{"compound": "Y6AlCoCu4", "space_group": "P4/mmm", "method": "ML-DFT-r2SCAN", "states at the Fermi level [per eV per atom]": 0.572}
{"compound": "InSn2Te3", "space_group": "Immm", "method": "ML-r2SCAN+rVV10", "states at the Fermi level [per eV per atom]": 0.342}
{"compound": "Nb5Co4In", "space_group": "I4/mcm", "method": "ML-DFT-r2SCAN", "states at the Fermi level [per eV per atom]": 0.689}
{"compound": "Y5Au3B", "space_group": "P6_3/mcm", "method": "ML-DFT-r2SCAN", "states at the Fermi level [per eV per atom]": 0.77}
{"compound": "Hf4NiCuP2", "space_group": "Pm", "method": "ML-DFT-r2SCAN", "states at the Fermi level [per eV per atom]": 0.537}
{"compound": "V14TaAl", "space_group": "P4/mmm", "method": "ML-DFT-r2SCAN", "states at the Fermi level [per eV per atom]": 1.28}
{"compound": "Nb12Ge3Sb", "space_group": "Cmmm", "method": "ML-DFT-r2SCAN", "states at the Fermi level [per eV per atom]": 0.85}
{"compound": "Ti6V2Cu6Pd9Pt", "space_group": "Fddd", "method": "ML-DFT-r2SCAN", "states at the Fermi level [per eV per atom]": 0.542}
{"compound": "SrAu2Al2", "space_group": "I4/mmm", "method": "ML-DFT-r2SCAN", "states at the Fermi level [per eV per atom]": 0.468}
{"compound": "Sc2Hf4Ga3N3", "space_group": "C2/c", "method": "ML-DFT-r2SCAN", "states at the Fermi level [per eV per atom]": 0.285}
{"compound": "Sc2InSi2", "space_group": "Pbam", "method": "ML-DFT-r2SCAN", "states at the Fermi level [per eV per atom]": 0.409}
{"compound": "ScPt5Zn4", "space_group": "P4/mmm", "method": "ML-DFT-r2SCAN", "states at the Fermi level [per eV per atom]": 0.272}